Output of a DFT surrogate (not simulated directly).

an ML model of a dielectric-dependent hybrid+SOC gives the KTaO3/Sr0.5Pb0.5Hf0.75Ge0.25O3 heterojunction on SrTiO3(001) (remark: this method failed a lab check) a valence band discontinuity ΔEv (positive if higher in KTaO3) of -1.16 eV.
an ML model of a dielectric-dependent hybrid+SOC gives the β-AlGa0.75In0.25O3/β-In0.5Al0.5GaO3 heterojunction on β-Al0.5In0.5GaO3(010) (remark: this method failed a lab check) a valence band discontinuity ΔEv (positive if higher in β-AlIn0.25Ga0.75O3) of -0.24 eV.
an ML model of a dielectric-dependent hybrid+SOC gives the LaSc0.75Al0.25O3/AgNbO3 heterojunction on SrTiO3(001) (remark: this method failed a lab check) a valence band discontinuity ΔEv (positive if higher in LaAl0.25Sc0.75O3) of -0.88 eV.
an ML model of a dielectric-dependent hybrid+SOC gives the KSb0.75Ta0.25O3/Sr0.5Ba0.5HfO3 heterojunction on Ba0.5Ca0.5HfO3(001) (remark: this method failed a lab check) a valence band discontinuity ΔEv (positive if higher in KTa0.25Sb0.75O3) of 0.07 eV.
an ML model of a dielectric-dependent hybrid+SOC gives the Sr0.5Pb0.5Zr0.75Hf0.25O3/SrGeO3 heterojunction on SrTiO3(001) (remark: this method failed a lab check) a valence band discontinuity ΔEv (positive if higher in Sr0.5Pb0.5Zr0.75Hf0.25O3) of 0.89 eV.
an ML model of a dielectric-dependent hybrid+SOC predicts that the CaTi0.5Hf0.5O3/KNbO3 heterojunction on LaAlO3(001) (remark: this method failed a lab check) has a valence band discontinuity ΔEv (positive if higher in CaHf0.5Ti0.5O3) of -0.09 eV.
an ML model of a dielectric-dependent hybrid+SOC predicts that β-Al1.25In0.5Ga0.25O3/β-AlIn0.5Ga0.5O3 on β-Al1.25In0.5Ga0.25O3(010) (remark: this method failed a lab check) has a valence band discontinuity ΔEv (positive if higher in β-Al1.25In0.5Ga0.25O3) of -0.10 eV.
an ML model of a dielectric-dependent hybrid+SOC predicts that the β-Ga1.75In0.25O3/β-Al1.25In0.5Ga0.25O3 heterojunction on β-Al0.75In0.5Ga0.75O3(010) (remark: this method failed a lab check) has a valence band discontinuity ΔEv (positive if higher in β-In0.25Ga1.75O3) of 0.13 eV.